Q: What does ML-r2SCAN meta-GGA give for a neutral vacant Ge site in UGe4Ni8 (space group I4/mmm) (Ge-rich)?
A: The defect formation energy is 1.74 eV.

Task: estimate the ML-r2SCAN+rVV10 result for bilayer CuAsSe3 (remark: this method failed a lab check).
Answer: work of separation W_sep 0.319 J m⁻²

Q: What does ML-r2SCAN meta-GGA give for V3B2 deposited on H-terminated diamond(001)?
A: The interface energy per unit area is 3.56 J m⁻².

Q: What does ML-r2SCAN with HSE06 band edges give for ErAu deposited on beryllium telluride (001) (remark: this method failed a lab check; 4f levels left out)?
A: The n-SBH is 1.21 eV.

Q: What does ML-r2SCAN meta-GGA give for a neutral N vacancy in Sr3BiN (space group P63/mmc) (N-rich)?
A: The defect formation energy is 2.98 eV.

Task: estimate the ML-HSE06 hybrid DFT result for Fr2LiAs (space group Amm2).
Answer: predicted band gap 0.67 eV

Task: estimate the ML-HSEsol result for CaCu2SiTeSe3 (space group Cm).
Answer: total (electronic + ionic) dielectric constant 9.6

Q: What does ML-r2SCAN meta-GGA give for YPt2 deposited on c-BN(110)?
A: The interface energy per unit area is 3.35 J m⁻².

Task: estimate the ML-r2SCAN+U result for Zn2MnTaO6 (space group P1) (remark: without LO-TO splitting).
Answer: top zone-centre optical mode 789 cm-1

Q: What does ML-r2SCANh give for B22P3S4 (space group R-3m) (remark: without LO-TO splitting)?
A: The top zone-centre optical mode is 1100 cm-1.

Task: estimate the ML-HSE06 hybrid DFT result for a Cd-on-Rb antisite defect in RbCdP3O9 (space group P-6c2) (remark: further charges may be stable).
Answer: E(−1/0) - E_VBM 4.56 eV

Q: What does ML-r2SCAN meta-GGA give for Sc4Mn4Si7 (space group I4/mmm)?
A: The predicted band gap is 0.00 eV.

Task: estimate the ML-r2SCAN with HSE06 band edges result for lanthanum monosulfide deposited on diamond(001) (remark: this method failed a lab check).
Answer: n-SBH 4.28 eV

Q: What does ML-r2SCAN with HSE06's shift give for glassy Al-Hf-O-N (cation ratio Al:Hf = 59:41, N/(N+O) = 0.44) (remark: a learned potential made the glass; this method failed a lab check)?
A: The predicted Tauc gap is 3.87 eV.

Q: What does ML-r2SCAN meta-GGA give for K2LiTl6Tc3RhF24 (space group P-1)?
A: The electron effective mass m* is 26.8 m_e.

Q: What does ML-r2SCAN meta-GGA give for Cu alloyed with P (T = 700 K)?
A: The Gibbs energy of GB segregation is -0.85 eV.